Machine-learning estimates, not calculations

| Formula | Case | Theory | Remark | Result |
|---|---|---|---|---|
| 4H-SiC | lithium atom occupying a carbon site next to interstitial nitrogen | surrogate HSE06 | shallow levels aren't counted | distance of the 0/-1 level below the conduction band 1.3 eV |
| monoclinic HfO2 | Cr interstitial immediately neighbouring Al on the Hf sublattice | estimated HSE06 | shallow levels aren't counted | charge transition level (0/-1) below the conduction band minimum 1.53 eV |